Compound, Theory, Interfacial energy γ [J/m²]
TiSb on 3C-SiC(110), ML-r²SCAN, 1.91